formula & space group & method & estimated band gap [eV] \\
\hline
V$_5$Ga$_2$As & I4/mcm & ML-r²SCAN & 0.00 \\